Estimates, from a fitted model

Each compound, then its ML-estimated formation enthalpy [eV/atom]
ThZr2S6 -1.9
Th2Sb3HS12 -0.8
ThTeO4 -2.7
Ag2O7U2 -2.4
UGa8Rh2 -0.50
PoSb (P63/mmc, no. 194) -0.08
MnH10UO9 -1.5
K6U3V2O17 -2.8